Estimates from a network trained on simulations for known or invented materials (not simulated directly):

We ran ML-DFT-r2SCAN on LaZrIn6 in P4/mmm and found that its electronic DOS at the Fermi energy is 0.40 per eV per atom.

When MgZnAl4O8 in R3m is calculated with ML-r2SCAN+U and HSE06, the maximum energy harvesting figure of merit is 0.5 GPa.

When Rb2TiF6 in P63mc is calculated with ML-DFT-r2SCAN, the maximum e_33 over all directions is 0.1 C/m2.

When FrTi5S8 in #12 is calculated with ML-DFT-r2SCAN, the position of the lowest plasmon resonance is 17 eV.